Calculated results with some random noise added

compound  system  functional  result
ferroelectric orthorhombic hafnium dioxide  silicon–silicon complex (Si_Hf–Si_Hf)  approximate HSE  binding energy (positive if they attract) (Si_Hf(0) + Si_Hf(+1) → Si_Hf–Si_Hf(+1)) 1.06 eV
α-calcium difluoride  hydrogen–oxygen complex (H_i–O_F)  approximate HSE  binding energy (positive if they attract) (O_F(-1) + H_i(-1) → O_F–H_i(-2)) -0.37 eV